Task: estimate the ML-r2SCAN+rVV10 result for Rb2KInBr4 (space group P2/m).
Answer: hole density of states mass 5.8 m_e

Q: What does ML-r2SCAN+rVV10 give for Na12Sc2Hg3S3I6Br12 (space group Cmc21)?
A: The hole density of states mass is 4.5 m_e.

Task: estimate the ML-DFT (r2SCAN) result for Rb2VO2F3 (space group Pnma).
Answer: hole density of states mass 14.8 m_e

Task: estimate the ML-DFT (r2SCAN) result for rubidium hexafluoroscandate (space group P21/c).
Answer: hole density of states mass 29.8 m_e

Task: estimate the ML-DFT (r2SCAN) result for Eu2TiO5 (space group Pnma).
Answer: hole density of states mass 6.0 m_e

Task: estimate the ML-r2SCAN+rVV10 result for CaSn3S4 (space group Cmmm).
Answer: hole density of states mass 0.200 m_e

Q: What does ML-r2SCAN+rVV10 give for LiSb4AlTe8 (space group P-4)?
A: The hole density of states mass is 1.46 m_e.

Task: estimate the ML-r2SCAN+rVV10 result for FrGaHg3Br3Cl5 (space group P3121).
Answer: hole density of states mass 5.2 m_e